Predictions of a model fitted to DFT for possibly hypothetical materials

ML-r2SCAN+rVV10 with HSE06 band edges predicts that interstitial Ba in Sr2BaAs2 (No. 164) (remark: further charges may be stable) has a (0/+) donor level above the valence band of 2.0 eV. ML-r2SCAN+rVV10 with HSE06 band edges gives a Cl-for-O substitution in C9H7NO4Zn (No. 15) (remark: further charges may be stable) a (0/+) donor level above the valence band of 2.9 eV. ML-HSE06 gives a Mg-for-Cu substitution in Cu3Y3Sb4 (No. 220) (remark: further charges may be stable) a (0/+) donor level above the valence band of 0.6 eV. ML-r2SCAN with HSE06 band edges gives a Mg-for-Na substitution in PrNa3As2 (No. 164) (remark: further charges may be stable; 4f levels left out) a (0/+) donor level above the valence band of 0.9 eV. ML-HSE06 gives interstitial H in TiPbBa2O6 (No. 8) (remark: further charges may be stable) a (0/+) donor level above the valence band of 2.2 eV. ML-HSE06 gives a Si-for-Sb substitution in Al3Sr3Ge2SbO14 (No. 150) (remark: further charges may be stable) a (0/+) donor level above the valence band of 0.8 eV. ML-DD-RSH-CAM predicts that a Ga-on-Si antisite defect in GaAgSiTe4 (No. 82) (remark: further charges may be stable) has a (0/+) donor level above the valence band of 0.0 eV. ML-r2SCAN+rVV10 with HSE06 band edges gives a Co-for-Cu substitution in CdCuAgGeSe4 (No. 82) (remark: further charges may be stable) a (0/+) donor level above the valence band of 0.7 eV. ML-DD-RSH-CAM gives a Ta-for-Mg substitution in MgBaAsF (No. 129) (remark: further charges may be stable) a (0/+) donor level above the valence band of 2.2 eV. ML-DD-RSH-CAM gives a S-for-Cl substitution in BeCl2 (No. 72) (remark: further charges may be stable) a (0/+) donor level above the valence band of 2.6 eV. ML-HSE06 gives a N-for-O substitution in VNaO2F2 (No. 4) (remark: further charges may be stable) a (0/+) donor level above the valence band of 1.6 eV. ML-HSE06 predicts that a Cl-for-O substitution in PuMnRbO6 (No. 149) (remark: further charges may be stable) has a (0/+) donor level above the valence band of 1.4 eV. ML-r2SCAN with HSE06 band edges gives a vacancy on the N sublattice in AlMgCaPN4 (No. 7) (remark: further charges may be stable) a (0/+) donor level above the valence band of 3.0 eV. ML-HSE06 predicts that interstitial H in InLiS2 (No. 115) (remark: further charges may be stable) has a (0/+) donor level above the valence band of 2.5 eV. ML-r2SCAN with HSE06 band edges predicts that a Pr-for-Pd substitution in Pd2Ac2O5 (No. 84) (remark: further charges may be stable; 4f levels left out) has a (0/+) donor level above the valence band of 2.1 eV. ML-HSE06 predicts that interstitial O in Zn4P6N12O (No. 217) (remark: further charges may be stable) has a (0/+) donor level above the valence band of 0.7 eV. ML-HSE06 gives Ca on Sr's site in SrSi7P10 (P1) (remark: further charges may be stable) a (0/+) donor level above the valence band of 0.2 eV. ML-r2SCAN+rVV10 with HSE06 band edges predicts that a Sr-for-Ag substitution in AgLaCaTe3 (No. 11) (remark: further charges may be stable) has a (0/+) donor level above the valence band of 1.2 eV. ML-HSE06 gives a Te-on-Cd antisite defect in ordered Hg0.5Cd0.5Te (No. 156) (remark: further charges may be stable) a (0/+) donor level above the valence band of 0.3 eV. ML-DD-RSH-CAM gives a vacancy on the P sublattice in Zn4Ba4PN3F4 (No. 2) (remark: further charges may be stable) a (0/+) donor level above the valence band of 2.2 eV. ML-r2SCAN with HSE06 band edges predicts that a Cl-for-O substitution in Cd3Sr3Se7O21 (No. 31) (remark: further charges may be stable) has a (0/+) donor level above the valence band of 2.3 eV. ML-HSE06 predicts that Mn on V's site in V2O3(SeO3)2 (P21/c) (remark: further charges may be stable) has a (0/+) donor level above the valence band of 0.4 eV. ML-r2SCAN with HSE06 band edges gives an Ag-on-Ni antisite defect in BiNiAgS3 (No. 19) (remark: further charges may be stable) a (0/+) donor level above the valence band of 0.5 eV. ML-r2SCAN with HSE06 band edges predicts that a Si-for-Ga substitution in GaLa2N3 (No. 15) (remark: further charges may be stable) has a (0/+) donor level above the valence band of 2.6 eV.